Values estimated by a neural network for known or invented materials (not simulated directly).

Task: estimate the ML-r²SCAN+rVV10 shifted to the HSE06 gap result for NaTcO2F4 in P-421m.
Answer: refractive index at 589 nm (across c) 1.84

Task: estimate the ML-r²SCAN shifted to the HSE06 gap result for K6Pb3Se4S2O24 in I-4m2.
Answer: refractive index at 589 nm (across c) 1.76

Q: What does ML-r²SCAN+rVV10 shifted to the HSE06 gap give for TlMnRhCl6 in P312?
A: The refractive index at 589 nm (across c) is 2.13.

Task: estimate the ML-r²SCAN shifted to the HSE06 gap result for Ra2BaCu2HgO6 in P4/mmm.
Answer: refractive index at 589 nm (across c) 2.73

Q: What does ML-r²SCAN shifted to the HSE06 gap give for BiGaSe3 in P61?
A: The refractive index at 589 nm (across c) is 3.67.

Task: estimate the ML-r²SCAN shifted to the HSE06 gap result for Rb3WF8 in I-42m.
Answer: refractive index at 589 nm (across c) 1.54

Task: estimate the ML-r²SCAN shifted to the HSE06 gap result for Na3PaO4 in I4/mmm.
Answer: refractive index at 589 nm (across c) 1.80

Q: What does ML-r²SCAN+rVV10 shifted to the HSE06 gap give for Cs2BaCaSb2 in P-3m1?
A: The refractive index at 589 nm (across c) is 3.44.

Task: estimate the ML-r²SCAN shifted to the HSE06 gap result for Li2SrGeTe4 in I-42m.
Answer: refractive index at 589 nm (across c) 3.09

Task: estimate the ML-r²SCAN+U shifted to the HSE06 gap result for NiGe(BO3)2 in R-3.
Answer: refractive index at 589 nm (across c) 1.87

Task: estimate the ML-r²SCAN shifted to the HSE06 gap result for TiGaIO6 in P-31c.
Answer: refractive index at 589 nm (across c) 2.51

Q: What does ML-r²SCAN+rVV10 shifted to the HSE06 gap give for WZr2S6 in P3m1?
A: The refractive index at 589 nm (across c) is 3.82.

Task: estimate the ML-r²SCAN shifted to the HSE06 gap result for BaMnO2 in I-42d.
Answer: refractive index at 589 nm (across c) 2.07

Task: estimate the ML-r²SCAN shifted to the HSE06 gap result for AlGeO3 in P-31m.
Answer: refractive index at 589 nm (across c) 1.80

Q: What does ML-r²SCAN+rVV10 shifted to the HSE06 gap give for K3AgCd2I8 in P-3m1?
A: The refractive index at 589 nm (across c) is 1.95.

Q: What does ML-r²SCAN shifted to the HSE06 gap give for CsBi(SeO4)2 in R-3?
A: The refractive index at 589 nm (across c) is 1.80.

Q: What does ML-r²SCAN+U shifted to the HSE06 gap give for Sr2PtB6O12 in R-3?
A: The refractive index at 589 nm (across c) is 1.75.

Task: estimate the ML-r²SCAN+U shifted to the HSE06 gap result for Cs3AgF6 in I4/m.
Answer: refractive index at 589 nm (across c) 1.66

Task: estimate the ML-r²SCAN shifted to the HSE06 gap+SOC result for WMo2Se6 in P3m1.
Answer: refractive index at 589 nm (across c) 4.68

Task: estimate the ML-r²SCAN shifted to the HSE06 gap+SOC result for CsK12Rb3Br16 in I4/mmm.
Answer: refractive index at 589 nm (across c) 1.64

Q: What does ML-r²SCAN+U shifted to the HSE06 gap give for CoSiO3 in R-3c?
A: The refractive index at 589 nm (across c) is 1.81.

Task: estimate the ML-r²SCAN+rVV10 shifted to the HSE06 gap result for FrLiMgS2 in I-4m2.
Answer: refractive index at 589 nm (across c) 2.07

Task: estimate the ML-r²SCAN shifted to the HSE06 gap+SOC result for Rb2KBi2Br9 in P321.
Answer: refractive index at 589 nm (across c) 2.31

Q: What does ML-r²SCAN shifted to the HSE06 gap give for KLa12Sn2VO24 in R3?
A: The refractive index at 589 nm (across c) is 1.98.